# Machine-learning estimates for known or invented materials (not simulated directly)

ML-DFT-r2SCAN run on rhombohedral ZrTi7V16O56 (R-3, No. 148), (21-31)-oriented surface finished: VBM depth below vacuum = 7.99 eV
ML-r²SCAN+rVV10 with HSE06 band edges run on I4/mmm In(101) on I-42d CaGeN2(001) (remark: this method failed a lab check) finished: φ_Bn = 2.29 eV
ML-r²SCAN with HSE06 band edges run on Cu2GeS3SeZn (P1), Tm atom occupying a Cu lattice site (remark: further charges may be stable; 4f levels left out) finished: (+/0) charge transition level above the VBM = 1.13 eV
ML-DFT-r2SCAN run on Ni alloyed with Ca (T = 900 K) finished: ΔG_seg (bulk → GB) = -1.58 eV
ML-DFT-r2SCAN run on tetragonal V4Ru4Ir5 (I4/m, No. 87) finished: Drude plasma energy ħΩ_p = 3.51 eV
ML-DFT-r2SCAN run on cubic Mg8Zn3CdAg4 (Im-3m, No. 229) finished: Drude plasma energy ħΩ_p = 7.08 eV
ML-r²SCAN+rVV10 with HSE06 band edges run on orthorhombic ordered BaSe0.8S0.2 (Immm, No. 71), point defect N_Se, under the most favorable growth conditions for the defect (remark: further charges may be stable) finished: ΔH_f (E_F = E_VBM + E_g/2) = 1.69 eV
an ML model of a dielectric-dependent hybrid + spin-orbit coupling run on β-Al1.5Ga0.5O3/β-Al0.5In0.5GaO3 on β-Ga2O3(001) (remark: this method failed a lab check) finished: conduction band step from β-Al1.5Ga0.5O3 to β-Al0.5In0.5GaO3 = -1.29 eV
ML-r²SCAN+U run on orthorhombic Tb2FeSbO7 (Imma, No. 74) finished: hole mass = 1.84 m0
ML-DFT-HSE06 run on orthorhombic Ba2BiInS5 (Cmc21, No. 36), point defect Eu_Bi (remark: further charges may be stable) finished: (0/-) charge transition level above the VBM = 1.17 eV
ML-DFT-r2SCAN run on monoclinic TaMoO (C2, No. 5), (100)-oriented surface finished: surface energy per unit area = 1.67 J/m²
ML-DFT-HSE06 run on monoclinic Ba2SiO2S2 (P21/m, No. 11) finished: estimated energy gap = 4.48 eV
ML-DFT-r2SCAN run on orthorhombic Gd3Al3Ni5O14 (Cmc21, No. 36), (110)-oriented surface finished: VBM depth below vacuum = 4.78 eV
ML-r²SCAN+rVV10 with HSE06 band edges run on Cr2O3(01-12)/Te2O5(10-1) stack, lattice match 2 finished: valence band step from Te2O5 to Cr2O3 = 0.49 eV
ML-r²SCAN+rVV10 run on AuZn(111)/FeP2(001) stack (remark: this method failed a lab check) finished: ideal work of separation = 2.36 J/m²
ML-r²SCAN and r²SCAN+rVV10 run on tetragonal LiZnAs (lithium zinc arsenide) (P4/nmm, No. 129) finished: low-frequency dielectric constant = 19.0
ML-r²SCAN+rVV10 run on trigonal NiIn2Te4 (P-3m1, No. 164), (0001)-oriented surface finished: surface energy per unit area = 0.13 J/m²
ML-DFT-r2SCAN run on amorphous iron-silicon-phosphorus (75 at.% Fe, 11 at.% Si and 14 at.% P) (remark: a learned potential made the glass; the modulus is about 15% above a fully relaxed glass's) finished: Young's modulus of elasticity = 153 GPa
ML-r²SCAN+rVV10 with HSE06 band edges run on P-4m2 CdZnTe2(100) [zincblende (110)] on I4/mmm Bi2O2Te(103) finished: valence band step from Bi2O2Te to CdZnTe2 = 0.02 eV
ML-r²SCAN with hybrid band edges run on amorphous Hf0.6Si0.4O1.71N0.19 deposited on InP (remark: a learned potential made the glass; this method failed a lab check) finished: conduction band discontinuity (Hf0.6Si0.4O1.71N0.19 relative to InP) = 3.04 eV
ML-HSE06 + spin-orbit coupling run on MgS1−xTex (x = 0.125)/HgxMg1−xS (x = 0.5), (001) orientation, at the in-plane lattice constant of InP0.625Sb0.375 (remark: this method failed a lab check) finished: conduction band step from MgS0.875Te0.125 to Hg0.5Mg0.5S = -1.37 eV
ML-DFT-r2SCAN run on orthorhombic Sc3Zn2P2 (Immm, No. 71) finished: modulus of rigidity = 64 GPa
ML-HSE06 + spin-orbit coupling run on In0.375Ga0.625As0.4375P0.5625/In0.25Al0.25Ga0.5P0.5625Sb0.4375 on GaAs(001) (remark: this method failed a lab check) finished: conduction band step from In0.375Ga0.625As0.4375P0.5625 to In0.25Al0.25Ga0.5P0.5625Sb0.4375 = 0.26 eV
ML-r²SCAN+rVV10 with HSE06 band edges run on monolayer SnS2 on an AuAl2(111) electrode (remark: this method failed a lab check) finished: φ_Bn = 0.35 eV
ML-r²SCAN+rVV10 run on monolayer GaTe on a Cd(10-10) electrode finished: unrelaxed W_sep = 0.32 J/m²
ML-DFT-r2SCAN run on rhombohedral Pb5O6 (R3c, No. 161) (remark: without LO-TO splitting) finished: highest Γ-point phonon frequency = 559 cm^-1
ML-r²SCANh run on AlNbO4 (C2/m) finished: formation energy from the elements = -3.14 eV atom⁻¹
ML-DFT-r2SCAN run on orthorhombic CoSi2 (cobalt disilicide) (Cmce, No. 64), (100)-oriented surface finished: surface energy per unit area = 2.24 J/m²
ML-r²SCAN+rVV10 with HSE06 band edges run on K2LaCeS4 (P-1), S vacancy (remark: further charges may be stable) finished: (+/0) charge transition level above the VBM = 2.32 eV
ML-r²SCAN+rVV10 with HSE06 band edges run on rhombohedral In2Se2S (R3m, No. 160), point defect S_Se (remark: further charges may be stable) finished: (+/0) charge transition level above the VBM = 0.11 eV
ML-DFT-r2SCAN run on hexagonal LiSrPS4 (P61, No. 169), at 300 kelvin finished: monoisotopic lattice thermal conductivity = 0.93 W/(m K)
ML-RPBE run on CrPdP (P-62m), (11-21) surface finished: E_ad of N using RPBE = -0.10 eV